Estimates for ideal, clean interfaces

surrogate r²SCAN+rVV10 run on TiB(210) (FeB type)/W(110) interface (remark: this method has passed no lab check, and failed one on pairs that react) finished: work of separation = 5 J/m²
surrogate r²SCAN+rVV10 run on YAlO3(010) (orthorhombic perovskite type)/Sc(0001) interface (remark: this method failed a lab check: a work of adhesion's change between two substrates) finished: work of separation = 3.6 J/m²
surrogate r²SCAN+rVV10 run on Ir(100) (Fm-3m) on top of BiInO3(110) (Pna2_1) (remark: this method failed a lab check: work of separation) finished: work of separation = 1.4 J/m²
surrogate r²SCAN+rVV10 run on Al(110) (Fm-3m) on top of Ti3B4(001) (Immm) finished: work of separation = 3 J/m²
surrogate r²SCAN+rVV10 run on Ni2Ge(001) (Pnma) on top of HfSe3(10-1) (P2_1/m) (remark: this method failed a lab check: work of separation) finished: work of separation = 2 J/m²
surrogate r²SCAN+rVV10 run on Nb3S4(10-10) (P6_3/m) on top of Pt(100) (Fm-3m) finished: work of separation = 2.7 J/m²
surrogate r²SCAN+rVV10 run on ZrTe(10-11) (P-6m2) on top of HfSe3(001) (P2_1/m) (remark: this method failed a lab check: work of separation) finished: work of separation = 1.7 J/m²
surrogate r²SCAN+rVV10 run on La2TiO5(001) (Pnma) on top of CeO2(110) (Fm-3m) finished: work of separation = 2.2 J/m²
surrogate r²SCAN+rVV10 run on Bi(01-12) (R-3m) on top of Zr2Ni(110) (I4/mcm) finished: work of separation = 2.5 J/m²
surrogate r²SCAN+rVV10 run on P6/mmm LaZn5(10-10) on Fm-3m LiBr(100) (remark: this method failed a lab check: work of separation) finished: work of separation = 0.5 J/m²
surrogate r²SCAN+rVV10 run on P-3m1 TiTe2(0001) on Cmcm ZrSi2(001) finished: work of separation = 0.6 J/m²
surrogate r²SCAN+rVV10 run on Mo2GaC(0001) (P6_3/mmc) on top of PrMg2(111) (Fd-3m) finished: work of separation = 3.4 J/m²
surrogate r²SCAN+rVV10 run on MgAg(100) (Pm-3m) on top of Nb(111) (Im-3m) finished: work of separation = 2.8 J/m²
surrogate r²SCAN+rVV10 run on MnPt(110) (P4/mmm) on top of TiSi(210) (Pnma) finished: work of separation = 3.3 J/m²
surrogate r²SCAN+rVV10 run on Na(100) (Im-3m) on top of CdAs2O6(10-10) (P-31m) (remark: this method failed a lab check: work of separation) finished: work of separation = 1.9 J/m²
surrogate r²SCAN+rVV10 run on LaNi2(100) (Fd-3m) on top of HfB12(100) (Fm-3m) finished: work of separation = 4.3 J/m²
surrogate r²SCAN+rVV10 run on Nb3B4(001) (Immm) on top of BaNiO3(10-10) (P6_3/mmc) (remark: this method failed a lab check: work of separation) finished: work of separation = 3 J/m²
surrogate r²SCAN+rVV10 run on P63/mmc Ta2AlC(0001) on P6222 NbSi2(0001) finished: work of separation = 5.2 J/m²
surrogate r²SCAN+rVV10 run on PdGe(101) (Pnma) on top of TaNi2(112) (I4/mmm) finished: work of separation = 3.4 J/m²
surrogate r²SCAN+rVV10 run on BaSiF6(11-20) (R-3m) on top of NaF(100) (Fm-3m) finished: work of separation = 0.4 J/m²
surrogate r²SCAN+rVV10 run on NdMg2(110) (Fd-3m) on top of TiS2(0001) (P-3m1) (remark: this method failed a lab check: work of separation) finished: work of separation = 2.1 J/m²
surrogate r²SCAN+rVV10 run on Y2C(0001) (R-3m) on top of ZnO2H2(010) (P2_12_12_1) (remark: this method failed a lab check: work of separation) finished: work of separation = 2.4 J/m²
surrogate r²SCAN+rVV10 run on NbGa3(101) (I4/mmm) on top of K(110) (Im-3m) finished: work of separation = 1.1 J/m²
surrogate r²SCAN+rVV10 run on NbSi2(11−21) (C40 type)/Re(0001) interface (remark: this method has passed no lab check, and failed one on pairs that react) finished: work of separation = 4.8 J/m²
surrogate r²SCAN+rVV10 run on ZnSe(100) (F-43m) on top of NaLuS2(10-14) (R-3m) finished: work of separation = 0.9 J/m²
surrogate r²SCAN+rVV10 run on Cmcm CaAg(001) on Pm-3m NiAl(110) finished: work of separation = 2 J/m²
surrogate r²SCAN+rVV10 run on TaS2(0001) (P6_3/mmc) on top of CuAu(110) (P4/mmm) finished: work of separation = 1.2 J/m²
surrogate r²SCAN+rVV10 run on Ta4AlC3(0001) (P6_3/mmc) on top of Co2MnGe(110) (Fm-3m) finished: work of separation = 4.7 J/m²
surrogate r²SCAN+rVV10 run on Au(111) (Fm-3m) on top of Pd3Sn(100) (Pm-3m) finished: work of separation = 2.9 J/m²
surrogate r²SCAN+rVV10 run on P63/mmc AuSn(0001) on P-3m1 CaCd2P2(0001) (remark: this method failed a lab check: work of separation) finished: work of separation = 1.8 J/m²
surrogate r²SCAN+rVV10 run on Bi(01-12) (R-3m) on top of Sc2C(0001) (P-3m1) finished: work of separation = 2.3 J/m²
surrogate r²SCAN+rVV10 run on Pm-3m NdCd(110) on Fm-3m LiH(100) (remark: this method failed a lab check: work of separation) finished: work of separation = 0.8 J/m²